ZnGa2GeN4 [P-1] by ML-G0W0 with spin-orbit coupling → predicted electronic band gap 3.2 eV
GdYTh2UO10 [Cmce] by ML-HSE → predicted electronic band gap 3.2 eV
Co3S5Tl [P21/m] by ML-HSE → predicted electronic band gap 1.0 eV
C24H22CuN4O10S2 [P-1] by ML-HSE → predicted electronic band gap 3.4 eV
Ti5V4CdSnH4O9 [P21/c] by ML-HSE → predicted electronic band gap 0.6 eV
AlCuLi2Rb2Te6 [I-4m2] by ML-HSE → predicted electronic band gap 0.9 eV
RbKAu2Zr2 [P-3m1] by ML-HSE → predicted electronic band gap 0.0 eV
chromium dioxide [C2/c] by ML-HSE → predicted electronic band gap 1.8 eV
Co3O40TcTi16 [P1] by ML-HSE → predicted electronic band gap 2.5 eV
Ag2F12NiZn4 [R-3] by ML-HSE → predicted electronic band gap 3.8 eV
CuS4VZr [Imma] by ML-HSE → predicted electronic band gap 0.2 eV
Na2Sr2ScCrN4 [P21] by ML-HSE → predicted electronic band gap 1.4 eV
RbCdGeAs2 [R32] by ML-DD-r2SCANH with spin-orbit coupling → predicted electronic band gap 1.4 eV
KMo2O14Ta3 [P-3m1] by ML-HSE → predicted electronic band gap 4.1 eV
Cs2Li3O4V [Ibam] by ML-HSE → predicted electronic band gap 3.0 eV
Cs2Sb3 [Fmmm] by ML-HSE → predicted electronic band gap 0.7 eV
zinc selenate [Pna21] by ML-DD-r2SCANH with spin-orbit coupling → predicted electronic band gap 7.0 eV
B8H7IrNO5 [P-1] by ML-HSE → predicted electronic band gap 2.7 eV
AlCsHg2S4 [I222] by ML-HSE → predicted electronic band gap 3.0 eV
NiO8Sr4Ta [Cmmm] by ML-HSE → predicted electronic band gap 2.0 eV
OsSb2Se [P21/c] by ML-HSE → predicted electronic band gap 0.7 eV
Br4Ge10H10MnN2 [P-1] by ML-HSE → predicted electronic band gap 2.0 eV
C5N4Tc2Ti2Zr6 [P-3m1] by ML-HSE → predicted electronic band gap 0.0 eV
Ti7Zn9Cu2Pt12Au [P21/c] by ML-HSE → predicted electronic band gap 0.0 eV